Estimated by a model fitted to DFT

We ran estimated HSE06 on Hf on Ga's site next to interstitial Na in α-GaN and found that its binding energy, neutral complex from neutral partners is -0.38 eV.
We ran estimated HSE06 on the first-neighbour pair formed by the Co_i defect and Si on the Zr sublattice in m-ZrO2 and found that its binding energy (positive if they attract) (Si_Zr(0) + Co_i(0) → Si_Zr–Co_i(0)) is 1.03 eV.
We ran ML-estimated HSE06 on the Li_i defect directly beside the Ti_Zn substitutional defect in wurtzite ZnO and found that its charge-conserving binding energy for Ti_Zn(+2) + Li_i(+1) → Ti_Zn–Li_i(+3) is -0.97 eV.
When the Ag_Ge-Al_Ge complex in diamond-cubic Ge [Fd-3m] is calculated with ML-HSE06, the binding energy in the neutral charge state is 0.6 eV.
We ran surrogate HSE06 on interstitial Be next to interstitial Li in α-quartz SiO2 and found that its energy gain upon Be_i(+2) + Li_i(+1) → Be_i–Li_i(+3) is -1.65 eV.
We ran surrogate HSE06 on Sn at an In site paired with W at an In site in cubic InP [F-43m] and found that its fixed-charge binding energy (q = +2) is -0.2 eV.
We ran ML-estimated HSE06 on a complex of an extra Li atom between lattice sites and one Lu atom in place of a host Hf atom at nearest-neighbour separation in polar orthorhombic HfO2 and found that its pair binding energy for a Fermi level at the conduction band's bottom is 0.08 eV.
We ran estimated HSE06 on Mo in place of one C atom paired with Pt at a C site in diamond and found that its binding energy with pair and constituents neutral is 4.76 eV.
When an interstitial Cr atom and an interstitial O atom on neighbouring sites in HfZrO4 [Pc] (an ordered alloy) is calculated with ML-HSE06, the binding energy (positive if they attract) (Cr_i(+4) + O_i(0) → Cr_i–O_i(+4)) is 0.54 eV.
When a nearest-neighbor pair of Ta on the Al site and Sn on the Al site in α-Al2O3 is calculated with ML-HSE06, the binding energy (attraction positive) for Sn_Al(-1) + Ta_Al(-1) → Sn_Al–Ta_Al(-2) is 0.93 eV.
We ran ML-HSE06 on the Ca_Ti substitutional defect directly beside the Ge-on-Ti substitution in rutile TiO2 [P42/mnm] and found that its binding energy, neutral complex from neutral partners is 0.23 eV.
When Bi on Si's site next to interstitial N in 4H-SiC [P63mc] is calculated with ML-predicted HSE06, the defect-pair binding energy for Bi_Si(+1) + N_i(-1) → Bi_Si–N_i(0) is 0.88 eV.
When Te at a P site paired with a Te atom occupying a P site in cubic GaP is calculated with surrogate HSE06, the equilibrium binding energy at mid-gap is -0.41 eV.
When Sc on Al's site next to interstitial O in wurtzite AlN is calculated with ML-HSE06, the binding energy with pair and constituents neutral is 0.52 eV.
We ran ML-estimated HSE06 on one B atom in place of a host In atom and Be substituting for In on neighbouring sites in bixbyite In2O3 and found that its defect-pair binding energy for B_In(0) + Be_In(0) → B_In–Be_In(0) is 0.43 eV.
We ran ML-predicted HSE06 on a Te_As substitution beside substitutional Cl on the As sublattice in zinc-blende AlAs [F-43m] and found that its stabilization energy of the pair in Cl_As(+2) + Te_As(+1) → Cl_As–Te_As(+3) is -0.58 eV.